Surrogate-model predictions

- ferroelectric orthorhombic HfO$_{2}$, vanadium at an interstitial site paired with a tantalum-for-hafnium substitution: estimated HSE06 binding energy of the complex (Ta$_{Hf}^{×}$ + vanadium$_{i}^{×}$ -> (Ta$_{Hf}$-vanadium$_{i}$)$^{×}$, energy released on pairing) 0.73 eV